Formula & Theory & Remark & Separation work [J m-2] \\
\hline
cubic barium zirconate (110)/rhombohedral boron suboxide (0001) interface & ML-r2SCAN+rVV10 & this method failed a lab check & 2.88 \\